Estimates for ideal, clean interfaces

| compound | functional | remark | work of separation [J/m²] |
|---|---|---|---|
| Ru<sub>5</sub>Si<sub>3</sub> (010) on top of AlAs (100) | ML-estimated r²SCAN+rVV10 | this method failed a lab check: work of separation | 2.6 |
| Pd (100) on top of ZnSnAs<sub>2</sub> (110) | ML-estimated r²SCAN+rVV10 | this method failed a lab check: work of separation | 2.97 |
| CuAu (001) on top of ScNiSb (110) | ML-estimated r²SCAN+rVV10 | this method failed a lab check: work of separation | 2.51 |
| Pm-3m Sc3InN(100) on R-3 ScCl3(0001) | ML-estimated r²SCAN+rVV10 | this method failed a lab check: work of separation | 0.55 |